Machine-learning estimates, not calculations

Calculations on a N_i interstitial beside a vacancy on the Hf site in HfO2 [Pca21] with surrogate HSE06 (remark: shallow levels aren't counted) yield a transition level above valence band (-3/-5) of 3.94 eV.
With ML-estimated r2SCAN, we obtain for the -1 state of K(C) diffusing via V(C) in SiC (3C) an energy barrier for diffusion (excluding formation) of 4.65 eV.
With ML-HSE06, we obtain for the I_O substitutional defect and interstitial Cu side by side in α-Al2O3 (remark: shallow levels aren't counted) a +3/+2 thermodynamic level (from VBM) of 2.3 eV.